Estimated by a model fitted to DFT

surrogate r²SCAN+rVV10 run on cubic HfN(100) on monoclinic ZrSe₃(001) (remark: this method failed a lab check: work of separation) finished: separation work = 1.67 J/m2
surrogate r²SCAN+rVV10 run on monoclinic Co₂Al₉(001) on hexagonal close-packed Lu(0001) finished: separation work = 3.21 J/m2
surrogate r²SCAN+rVV10 run on I4/mcm W2B(001) on R-3m LiPb(10-11) finished: separation work = 2.55 J/m2
surrogate r²SCAN+rVV10 run on orthorhombic NiGe(001) on orthorhombic YSi(111) finished: separation work = 2.21 J/m2
surrogate r²SCAN+rVV10 run on cubic HfN(100) on anti-ThCr2Si2-type Gd₂BiO₂(001) finished: separation work = 1.94 J/m2
surrogate r²SCAN+rVV10 run on cubic MgAg(110) on hexagonal Ti(0001) finished: separation work = 2.83 J/m2
surrogate r²SCAN+rVV10 run on Pm-3m Pd3Sn(100) on P42/mnm CoGa3(001) finished: separation work = 4 J/m2
surrogate r²SCAN+rVV10 run on cubic HfRu(110) on cubic SiGe(110) (remark: this method failed a lab check: work of separation) finished: separation work = 3.6 J/m2
surrogate r²SCAN+rVV10 run on Pm-3m ScAl3(110) on Pm-3n Mo3Ga(110) finished: separation work = 4.54 J/m2
surrogate r²SCAN+rVV10 run on Ga(010) on RuSi(110) (caesium chloride structure) (remark: this method has passed no lab check, and failed one on pairs that react) finished: ideal work of separation (W_sep) = 2.4 J/m2
surrogate r²SCAN+rVV10 run on cubic NiMnSb(110) on hexagonal InGaO₃(0001) (remark: this method failed a lab check: work of separation) finished: separation work = 1.84 J/m2
surrogate r²SCAN+rVV10 run on orthorhombic Nb₂B₃(010) on hexagonal La(0001) finished: separation work = 2.96 J/m2
surrogate r²SCAN+rVV10 run on rhombohedral MoB₂(011̄2) on 1T-PtTe₂(0001) finished: separation work = 1.53 J/m2
surrogate r²SCAN+rVV10 run on cubic YbHg(100) on 413 MAX phase AlTi₄N₃(0001) finished: separation work = 3.03 J/m2
surrogate r²SCAN+rVV10 run on orthorhombic Cu₃Ge(100) on cubic ZrB₁₂(111) finished: separation work = 3.33 J/m2
surrogate r²SCAN+rVV10 run on β-ThCl₄(100) on cubic BaF₂(111) finished: separation work = 0.16 J/m2
surrogate r²SCAN+rVV10 run on TaN(101̄0) (P6̄2m) on hexagonal CaP(101̄0) (remark: this method failed a lab check: work of separation) finished: separation work = 2.88 J/m2
surrogate r²SCAN+rVV10 run on tetragonal Ta₂Ni(110) on orthorhombic SiSe₂(010) (remark: this method failed a lab check: work of separation) finished: separation work = 2.55 J/m2
surrogate r²SCAN+rVV10 run on P21/c TlAsS2(001) on P3121 Te(10-10) finished: separation work = 0.3 J/m2
surrogate r²SCAN+rVV10 run on cubic HfRu(100) on triclinic HfZrO₄(110) [baddeleyite (110)] (remark: this method failed a lab check: work of separation) finished: separation work = 2.3 J/m2
surrogate r²SCAN+rVV10 run on α-Ga(111) on tetragonal Na₃PaF₈(110) (remark: this method failed a lab check: work of separation) finished: separation work = 0.4 J/m2
surrogate r²SCAN+rVV10 run on P63/mmc NiSb(10-11) on P-3m1 SrMg2As2(0001) (remark: this method failed a lab check: work of separation) finished: separation work = 1.37 J/m2
surrogate r²SCAN+rVV10 run on cubic CdS(110) on cubic BaZrO₃(100) finished: separation work = 0.7 J/m2
surrogate r²SCAN+rVV10 run on tetragonal FePt(001) on B2 PrCd(111) finished: separation work = 3.79 J/m2